rhombohedral KCa4P2Br3 (R3m) by ML-r2SCAN => B_0 30.5 GPa
AuInSiTe4 (P222) by ML-r2SCAN => B_0 23.9 GPa